Q: What does ML-r²SCAN give for WRh3In2 (space group P4/mmm)?
A: The resistivity × MFP along the best axis is 9.9 ×10⁻¹⁶ Ω m².